Estimated by a model fitted to DFT

Compound  Case  Functional  Result
m-hafnium dioxide  C–Li defect pair (C_O–Li_Hf)  estimated HSE06  complex binding energy for C_O^{••••} + Li_Hf′′′ -> (C_O-Li_Hf)^{•} (isolated defects minus complex) 4.69 eV
4H-silicon carbide  In–C defect pair (In_Si–C_i)  ML-estimated HSE06  complex binding energy for neutral pair from neutral constituents (isolated defects minus complex) 2.03 eV